Rough figures, taken from calculations and perturbed at random.

Within the approximate r²SCAN approximation, the (0/-1) CTL above the VBM for the complex formed by N incorporated on the O sublattice and an O monovacancy in HfO₂ (hafnium oxide) (No. 29) (remark: a level of N_O–v_O may be missing) takes the value 3.40 eV.
With approximate r²SCAN, the E_a for diffusion for diffusion of Ag-site Ta via Ag vacancies in fcc silver (remark: The lowest form has the vacancy as far from the guest as the definition allows, so they may repel, and be kept together only by the definition) is about 2.25 eV.
Density functional theory with approximate r²SCAN puts the 3D migration energy E_m (upper bound) for interstitial Zn (Znᵢ) diffusion in ordered ferroelectric Hf₀.₅Zr₀.₅O₂ (doubly positive) at 2.82 eV.
Next is Lu on Hf's site next to N on O's site in monoclinic HfO2 (P21/c) (remark: the host may rearrange around Lu_Hf–N_O(+1)), where approximate PBE0 puts the binding energy of the complex ((Lu_Hf–N_O)• formed from Lu_Hf′ + N_O••, positive if bound) at 0.36 eV.
For a system consisting of SnSe₂/WSe₂ bilayer (remark: this method failed a lab check: barrier for holes), the approximate r²SCAN+rVV10 with HSE06 band edges barrier height for holes going from WSe₂ to SnSe₂ is about 1.32 eV.
For a system consisting of the Cl interstitial at the interface between Si₀.₇₅Ge₀.₂₅ and the Si(110) substrate (at a coverage of 1.19 × 10¹⁴ atoms cm⁻²) (remark: the alloy is an ordered stand-in), the approximate HSE06 bulk-to-interface segregation energy ΔE_seg (Si₀.₇₅Ge₀.₂₅ bulk reference) is 0.0 eV.
Density functional theory with approximate r²SCAN+rVV10 puts the ideal work of separation for Pm-3m ScPt(110) on R-3m SrZrN2(10-14) (remark: this method failed a lab check: work of separation) at 1.80 J/m2.
Density functional theory with approximate r²SCAN+rVV10 with HSE06 band edges puts the barrier height for holes going from PbI₂ to CdI₂ for CdI₂/PbI₂ bilayer (remark: this method failed a lab check: barrier for holes) at 0.0 eV.
The 3D migration energy barrier E_m obtained with approximate r²SCAN for diffusion of Zr-site Ni via Zr vacancies in rock-salt zirconium nitride is 2.46 eV.
[approximate HSE06] The binding energy of the complex (neutral pair from neutral constituents, positive if bound) for Be on B's site next to Si on B's site in cubic BAs (F-43m) is about 2.6 eV.
Evaluating the 3D migration energy barrier E_m for interstitial Sb (Sbᵢ) diffusion in zinc-blende boron nitride (triply positive) (remark: r2SCAN's barrier changed by -0.38 eV from the smaller supercell to the larger, so it may not be converged in the cell's size) with approximate r²SCAN gives about 6.3 eV.
We consider the complex formed by As incorporated on the Si sublattice and a Si monovacancy in zinc-blende Si₀.₅Ge₀.₅ (modeled as an ordered alloy) (remark: As_Si–v_Si(+1) can rearrange into a lower defect; at or just beyond a band edge in HSE06), for which the approximate HSE06 (+2/+1) CTL above the VBM is 0.3 eV.
The predicted unrelaxed W_sep for a crystalline NbYN₂/a-Al₂O₃ gate stack, with 7 interfacial O atoms per nm² (remark: a learned potential made the glass), using approximate r²SCAN, is about 4.1 J/m2.
[approximate HSE06] The binding energy of the complex (neutral pair from neutral constituents, positive if bound) for the complex formed by Sn incorporated on the In sublattice and Sn incorporated on the In sublattice in zinc-blende indium phosphide (No. 216) is about 0.24 eV.
The approximate HSE06+SOC barrier height for holes going from Al₀.₅Ga₀.₅As₀.₇₅P₀.₂₅ to In₀.₅Ga₀.₅P for the Al₀.₅Ga₀.₅As₀.₇₅P₀.₂₅/Ga₀.₅In₀.₅P heterojunction, (001) orientation, at the in-plane lattice constant of GaAs is 0.0 eV.
Estimated bulk-to-interface segregation energy ΔE_seg (InP bulk reference) for N substituting for As or P at the In₀.₅Al₀.₅As/InP(001) interface (at a coverage of 0.72 × 10¹⁴ atoms cm⁻²) (approximate r²SCAN): -0.3 eV.
